The following values are all machine-learning estimates of the named functional's results, rather than calculations or measurements. Some random noise has been added.

The minimum segregation energy (interface minus semiconductor interior, at the most favourable site) that ML-r2SCAN assigns to interstitial F at the interface that Si(001) forms with GdSi2 (remark: an idealized interface) is about -3.3 eV.
The ML-r2SCAN number for the relaxed separation work of the Cu(001)-on-HfO2(-111) (baddeleyite structure) interface carrying 13.7 Cl atoms per square nanometre (remark: not checked against measurements) is 0.1 J/m².
The value we adopt for the ML-HSE06 total binding energy (energy released on assembling the neutral cluster from isolated neutral defects) of the SMgV complex in Si (Fd-3m) is 5.5 eV.
In the case of the 1NN complex of Na at an interstitial site with the Mn interstitial in silicon, the neutral complex binding energy from ML-HSE06 is 1.1 eV.
For In occupying one Ge site at the interface of Ni2B on Ge(111) (remark: an idealized interface), the segregation energy per atom (most stable interface position minus a position inside the semiconductor) at the ML-r2SCAN level of theory is about -0.7 eV.
Evaluating the pairwise binding energy for the Zr-on-W substitution immediately neighbouring a single Nb atom replacing W in monolayer WSe2 (remark: all defects neutral) with ML-HSE06 gives 1.0 eV.
Within ML-HSE06, the binding energy (neutral pair relative to its separate neutral parts, positive if bound) for the nearest-neighbour pair of Li at a site normally held by Sn and the Bi-on-O substitution in SnO2 comes to about 7.9 eV.
Method: ML-r2SCAN; property: dopant segregation energy (best interface site relative to the semiconductor interior, negative if the interface is preferred); structure: V3Si (A15) on SiGe(001) with substitutional Al on the Si site at the interface (remark: an idealized interface); value: -1.04 eV.
In ML-HSE06, the neutral complex binding energy associated with the Ta interstitial next to Ge on the In sublattice in bixbyite In2O3 is 0.64 eV.
The predicted relaxed work of adhesion for a layer of Ni(001) on a substrate of SiC(110) (zinc blende structure) with 12.1 atoms/nm² of F sandwiched between them (remark: this method failed its lab check), using ML-r2SCAN+rVV10, is 0.3 J/m2.
Note on the amorphous In0.9P0.1O1.6/Si(001) heterointerface hosting a substitutional Ge atom (remark: an idealized interface; a learned potential made the glass): best-site segregation energy with ML-r2SCAN is about -0.4 eV.
The value we adopt for the ML-r2SCAN relaxed separation energy per unit area of B-ended rhenium diboride-type ReB2(0001) covered first with N at 13.8 atoms per nm² and then with Au(111) (remark: not checked against measurements) is 0.0 J/m².
For reference, the ML-r2SCAN dopant segregation energy for the Au_i defect at the Sb (arsenic type)/Si(001) interface (remark: an idealized interface) is about -2.5 eV.
According to ML-r2SCAN, the relaxed work of separation for an interface holding B at 1/2 monolayer coverage between Mo(110) and TiN(110) (rock salt structure) (remark: not checked against measurements) equals 3.7 J/m².
When a single Mg atom replacing Si located at the Si(001)/Ba (bcc) boundary (remark: an idealized interface) is treated with ML-r2SCAN, the energy of segregation (dopant at the optimal interface site minus dopant in the semiconductor) is -2.29 eV.
